Values estimated by a neural network.

monoclinic Cs6SiTe3Mo2F15 (C2/c); ML-r2SCAN+U; effective hole mass: 8.4 m_0
rhombohedral Tl2O (thallium(I) oxide) (R3); ML-r2SCAN+rVV10; effective hole mass: 0.99 m_0
ThH2Br2 (R-3m); ML-r2SCAN+rVV10; effective hole mass: 1.15 m_0
monoclinic KYW2O8 (potassium yttrium tungstate) (C2/m); ML-r2SCAN+rVV10, averaged at 300 K; direction-averaged hole mass: 3.7 m_0
orthorhombic CsLaMgTe3 (Cmcm); ML-HSE06 with spin-orbit coupling where it matters, averaged at 300 K, over all directions; direction-averaged hole mass from HSE06: 0.83 m_0
rhombohedral Cs2Pt(NO3)5 (R32); ML-r2SCAN; effective hole mass: 17.3 m_0
monoclinic Zn3Sb2As4 (P21/c); ML-r2SCAN+rVV10; effective hole mass: 0.37 m_0
monoclinic Sr3NbV2O9 (P2); ML-r2SCAN+U; effective hole mass: 3.21 m_0
RbPuF4 (Pnma); ML-r2SCAN+U; effective hole mass: 48 m_0
monoclinic GePbON2 (P21); ML-r2SCAN; effective hole mass: 2.06 m_0
Ra3Ga3TaPd2O14 (P321); ML-r2SCAN; effective hole mass: 4.7 m_0
triclinic K2ScSbTe2S2 (P1); ML-r2SCAN+rVV10; effective hole mass: 0.74 m_0